Neural-network predictions (not calculations)

- Sr<sub>10</sub>N<sub>5</sub>ICl<sub>4</sub> in #166: ML-r²SCAN+rVV10 shifted to the HSE06 gap photovoltaic efficiency limit of a 0.5 μm film from direct optical transitions 4.7 %
- VP2N7 in Fdd2: ML-r²SCAN+U C<sub>11</sub> 254 GPa
- Cs<sub>2</sub>Rb<sub>4</sub>BiSb (cesium rubidium bismuth antimonide) in #187: ML-r²SCAN+rVV10 longitudinal elastic wave velocity (v<sub>l</sub>) 2.23 km s⁻¹
- Mg10Zn5Ga10Cu3Rh2 in Cm: ML-r2SCAN solar absorptivity of the opaque material 27.8 %
- Al<sub>14</sub>Si<sub>23</sub>P<sub>4</sub>Os<sub>22</sub> in #2: ML-r2SCAN mean atomic volume 14.0 Å^3/atom
- CoBO3 in R-3: ML-r²SCAN+U shifted to the HSE06 gap n (E ∥ c, λ = 589 nm) 2.25
- Rh-Pd-Nb compound Rh<sub>3</sub>PdNb<sub>8</sub> in #148: ML-r2SCAN T<sub>vis</sub> of a 10 nm film 13.1 %
- CaAgP (calcium silver phosphide) in #166, (10-11) face, from the bulk band edges: ML-HSE06 electron affinity χ 1.98 eV
- Au6GaGe2 in C2/m: ML-r2SCAN interband contribution to ε<sub>2</sub> at 1.5 eV 32.4
- Pnma SrV2O6(001) on Pm-3m CsCl(110): ML-r²SCAN+rVV10 with HSE06 band edges CBM of SrV<sub>2</sub>O<sub>6</sub> relative to CsCl -2.81 eV
- a-Fe–Sb–S (18 at.% Fe, 58 at.% Sb and 24 at.% S): ML-r²SCAN+rVV10 (remark: a learned potential made the glass) average atomic coordination 4.1
- Mg4Rh2BaAu in I-4m2: ML-r2SCAN ħω of the lowest plasmon 9.6 eV
- Ce-Pd-Ga-Sn compound Ce<sub>2</sub>Pd<sub>4</sub>Ga<sub>3</sub>Sn in #115: ML-r2SCAN negative of the ratio of the real to the imaginary part of the permittivity at 633 nm 0.64
- Ti<sub>3</sub>Ga<sub>9</sub>PdPt<sub>3</sub>O<sub>4</sub> in #164: ML-r2SCAN net spin moment 0.000 μB per atom
- Cu<sub>2</sub>PtFe(CO<sub>3</sub>)<sub>4</sub> in #2: ML-r²SCAN+U gap to the next-higher conduction band in the same spin channel 0.25 eV
- Mg<sub>2</sub>CoAl<sub>5</sub>Te<sub>5</sub>S<sub>6</sub> in #166: ML-HSE06+D3 predicted smallest direct band-gap energy E<sub>g</sub>,dir 1.90 eV
- Gd<sub>2</sub>PtO<sub>5</sub> (gadolinium platinum oxide) in #15: ML-r²SCAN and HSE06 reflectance R (hν < E<sub>g</sub>) 0.139
- Li<sub>2</sub>PbCdF<sub>8</sub> (lithium lead cadmium fluoride) in #65: ML-r²SCAN shifted to the HSE06 gap photon energy at which the direct absorption coefficient reaches 10 μm⁻¹ 5.35 eV
- Ga<sub>2</sub>Sr(SO<sub>4</sub>)<sub>2</sub>(SeO<sub>3</sub>)<sub>2</sub> in #2, calculated at 300 K: ML-r2SCAN isochoric heat capacity per unit volume 2.19 MJ/(m³ K)
- Li<sub>4</sub>Ti<sub>5</sub>Zn<sub>8</sub>O<sub>20</sub> (lithium titanium zinc oxide) in #1: ML-r2SCAN mean atomic volume 10.7 Å^3/atom
- Ba<sub>2</sub>Cu<sub>2</sub>NpSe<sub>5</sub> (barium copper neptunium selenide) in #12: ML-r²SCAN+rVV10 shifted to the HSE06 gap n (E ∥ c, λ = 589 nm) 3.05
- W<sub>3</sub>Cr<sub>3</sub>N (tungsten chromium nitride) in #47: ML-r2SCAN specific heat at constant volume at 298 K 0.208 J/(g K)
- Ni-Ga compound Ni<sub>2</sub>Ga<sub>3</sub> in #15: ML-r2SCAN Im(ε) at 633 nm 18.8
- CaAuPuS<sub>3</sub> (calcium gold plutonium sulfide) in #63: ML-r²SCAN with spin–orbit coupling spin-orbit-induced spin splitting in the conduction band 0.0 meV